Predictions of a model fitted to DFT for possibly hypothetical materials (not simulated directly):

LaBiSc2Te4 (space group P2/m)
functional: ML-r2SCAN+rVV10
vibrational free energy (100 K): 11 meV/atom

RuO3 (space group C2/m)
functional: ML-DFT (r2SCAN)
vibrational free energy (100 K): 72 meV/atom

BaAu2O4 (space group Im-3m)
functional: ML-DFT (r2SCAN)
vibrational free energy (100 K): 54 meV/atom

Zr12Mo6Pt3C13 (space group P-421m)
functional: ML-DFT (r2SCAN)
vibrational free energy (100 K): 58 meV/atom

Y3MnCo20Re2B7 (space group Fm-3m)
functional: ML-DFT (r2SCAN)
vibrational free energy (100 K): 47 meV/atom

Sr2Cr4CoGe4O17 (space group P-1)
functional: ML-r2SCAN+U
vibrational free energy (100 K): 72 meV/atom

Zn7Ni (space group Fm-3m)
functional: ML-DFT (r2SCAN)
vibrational free energy (100 K): 20 meV/atom

CaPt2O6 (space group P-31m)
functional: ML-DFT (r2SCAN)
vibrational free energy (100 K): 66 meV/atom